Formula  Space group  Method  Result
Cs₂U₃OsO₁₂  R-3m  ML-DFT-r2SCAN  crystal binding energy relative to isolated atoms 6.1 eV atom⁻¹
YVAg₄  I4/mcm  ML-DFT-r2SCAN  interband part of Im ε(ω) at a photon energy of 1.25 eV 29
TiSiPd₂  Pnma  ML-DFT-r2SCAN  lightness in the CIE L*a*b* color space 78
SrIr₃Al₂  P6/mmm  ML-DFT-r2SCAN  N(EF) with SOC 0.54 per eV per atom
SrGa₂Ta₂O₉  Cmc2₁  ML-DFT-r2SCAN  abs(dh) 2.4 pC/N
Ca4OBr6  P63mc  ML-r2SCAN+rVV10 and r2SCAN  total integrated IR intensity 3132 km/mol
Ga5CoCu5Ge2Pt  R-3m  ML-DFT-r2SCAN  elastic modulus c11 183 GPa
Hf₂Se₅  Pbcn  ML-DFT-r2SCAN  elastic modulus c12 22 GPa
Al₂V₂Ni₇O₁₄  P-1  ML-r2SCAN+U  Debye velocity 4.7 km/s
Sc₃NiGa₃Ge₂  P-62m  ML-DFT-r2SCAN  ratio of absorption cross-section to particle volume for a small sphere suspended in water at wavelengths of 700 to 1350 nm 4.3 μm²/μm³
RbTl₆Br₈F  P2₁  ML-r2SCAN+rVV10 shifted to the HSE06 gap  direct-transition absorption onset at α = 10 × 10⁴ cm⁻¹ 3.6 eV
Sn₂S₃I  C2/m  ML-r2SCAN+rVV10  interband part of Im ε(ω) at a photon energy of 2 eV 1.4